tetragonal BaYMn10B2Ru2Pt8 [I4mm, #107] by ML-DFT (r2SCAN) => R at λ = 633 nm 54 %
monoclinic YMg3Sn2 [C2/m, #12] by ML-DFT (r2SCAN) => ρλ figure of merit along the worst transport axis 37 ×10⁻¹⁶ Ω m²